# Estimates from a network trained on simulations (not calculations)

rhombohedral Ga6 Mn2 O1 Sc2 (space group No. 166), (011̄2) face / ML-r²SCAN / γ_surf 1.07 J/m^2
InₓAl₁₋ₓAs (x = 0.0625)/In₀.₆₂₅Al₀.₂₅Ga₀.₁₂₅As₀.₃₁₂₅P₀.₆₈₇₅ heterostructure, coherently strained to (001)-oriented GaAs / ML-HSE06 + SOC (remark: this method failed a lab check) / Ec(In₀.₆₂₅Al₀.₂₅Ga₀.₁₂₅As₀.₃₁₂₅P₀.₆₈₇₅) - Ec(In₀.₀₆₂₅Al₀.₉₃₇₅As) -0.07 eV
trigonal C4 Hg2 Ta3 V2 (space group No. 164), (0001) face / ML-r²SCAN / work function Φ 4.52 eV
monoclinic Pd1 Sn1 Sr1 (space group No. 12) / ML-r²SCAN / estimated bandgap 0.00 eV
cubic BaSe (100) with an orthorhombic TlAgTe (001) overlayer / ML-r²SCAN+rVV10 with HSE06 band edges / Ev(TlAgTe) - Ev(BaSe) 1.10 eV
trigonal Mn3 O9 Tc1 Te2 (space group No. 158), (112̄0) face / ML-r²SCAN+U / γ_surf 0.78 J/m^2
amorphous Si48Pd40Ga12 oxide / ML-r²SCAN with HSE06's shift (remark: a learned potential made the glass; this method failed a lab check) / estimated E_Tauc 3.71 eV
Li2MgZnAs2 (space group P-4m2) / ML-r²SCAN / conduction-band effective mass 0.185 m_e
MgB₂/AlGaN₂ (0001̄) / ML-r²SCAN with HSE06 band edges (remark: this method failed a lab check) / n-type SBH 1.11 eV
orthorhombic silver hexaselenohypodiphosphate (space group No. 19), point defect I(Se) / ML-r²SCAN with HSE06 band edges (remark: further charges may be stable) / (-1/0) acceptor level above the valence band 0.97 eV
crystalline YZrN₂ on an amorphous ZrO₂ substrate, with 4.5 O/nm² at the interface / ML-r²SCAN (remark: a learned potential made the glass) / rigid work of separation 5.05 J/m^2
a-Hf₀.₇₈Mg₀.₂₂O₀.₇₃N₀.₇ / ML-r²SCAN+rVV10 (remark: a learned potential made the glass) / modulus of elasticity in tension 157 GPa
triclinic As16 Ca1 Sr16 Zn7 (space group No. 1) / ML-HSEsol / enthalpy of formation -1.13 eV atom⁻¹
AlP0.875Sb0.125/Si0.96875Ge0.03125 on Si(001) / ML-HSE06 + SOC (remark: this method failed a lab check) / Ec(Si₀.₉₆₈₇₅Ge₀.₀₃₁₂₅) - Ec(AlP₀.₈₇₅Sb₀.₁₂₅) 0.02 eV
tetragonal As1 O7 Sb3 (space group No. 123) / ML-r²SCAN / ε∞ (r2SCAN) 5.82
amorphous Mg12Se78W10 / ML-r²SCAN+rVV10 (remark: a learned potential made the glass) / modulus of elasticity in tension 18.8 GPa
bilayer of MnSe / ML-r²SCAN+rVV10 (remark: this method failed a lab check) / W_sep 0.350 J/m^2
monoclinic Ge1 Se1 Te1 (space group No. 9) / ML-r²SCAN+rVV10 / enthalpy of formation -0.14 eV atom⁻¹
In₀.₈₁₂₅Ga₀.₁₈₇₅As₀.₆₈₇₅P₀.₃₁₂₅/GaP₁₋ₓSbₓ (x = 0.875) heterostructure, coherently strained to (001)-oriented AlP₀.₁₈₇₅Sb₀.₈₁₂₅ / ML-HSE06 + SOC (remark: this method failed a lab check) / Ec(GaP₀.₁₂₅Sb₀.₈₇₅) - Ec(In₀.₈₁₂₅Ga₀.₁₈₇₅As₀.₆₈₇₅P₀.₃₁₂₅) 0.68 eV
Ag6SnMoSe8 (space group F-43m), at 300 K / ML-r²SCAN / lattice thermal conductivity κ_pure of isotopically pure material 0.56 W/(m·K)
ZrTeO5 (space group C2/c), (001) surface, from the bulk band edges / ML-HSE / ionization potential (IP) 7.75 eV
rhombohedral selenium (space group No. 166), Ti as a dilute alloying solute / ML-r²SCAN+rVV10 / solution enthalpy referenced to the pure solute element -2.94 eV
β-Al₀.₂₅In₀.₅Ga₁.₂₅O₃/β-(AlₓGa₁₋ₓ)₂O₃ (x = 0.125) heterostructure, coherently strained to (010)-oriented β-In₀.₅Ga₁.₅O₃ / an ML model of a dielectric-dependent hybrid + SOC (remark: this method failed a lab check) / Ec(β-Al₀.₂₅Ga₁.₇₅O₃) - Ec(β-Al₀.₂₅In₀.₅Ga₁.₂₅O₃) 0.34 eV
Ni (111)/zabuyelite-type Li₂CO₃ (001) / ML-r²SCAN+rVV10 with HSE06 band edges / n-type SBH 4.10 eV
BaAlAu2Pt2 (space group P-3m1) / ML-r²SCAN / bulk elastic modulus 95 GPa
a-Te₅₀Y₄₂Se₈ / ML-r²SCAN with HSE06's shift (remark: a learned potential made the glass; this method failed a lab check) / estimated E_Tauc 1.90 eV
monoclinic La1 Mn1 N1 (space group No. 12) / ML-GGA-PBEsol / electrical resistivity at 300 K 105 uOhm cm
rhombohedral Al1 Ga1 P1 Sb1 (space group No. 160), point defect Mg(Al) / an ML model of the study of a defect (r²SCAN, against HSE06's band edges) (remark: further charges may be stable) / mid-gap defect formation energy in the most favourable chemical-potential limit 0.67 eV
tetragonal C₄H₁₁Br₂N (space group No. 82) / ML-r²SCAN+rVV10 / effective mass of a hole (m*h) 6.0 m_e
Zr₂Ni/ZnO (101̄0) / ML-r²SCAN with HSE06 band edges (remark: this method failed a lab check) / n-type SBH -0.25 eV
rhombohedral Be3 Se4 Zn1 (space group No. 160), point defect Hᵢ, in the growth that favours it most / ML-r²SCAN with HSE06 band edges (remark: further charges may be stable) / formation energy for EF in the middle of the band gap 1.92 eV
orthorhombic Ge6 Ta1 Ti2 (space group No. 21) / ML-r²SCAN / bulk elastic modulus 140 GPa